Properties predicted by machine learning for possibly hypothetical materials (not calculations):

Q: What does ML-r²SCAN+rVV10 with HSE06 band edges give for the FeSi(110) (P2₁3)/PbSe(110) (Fm3̄m) heterojunction?
A: The valence band step from PbSe to FeSi is -0.07 eV.

Task: estimate the ML-r²SCAN and r²SCAN+rVV10 result for K₃NbS₄ (space group Pnma, no. 62).
Answer: ε(0) 7.7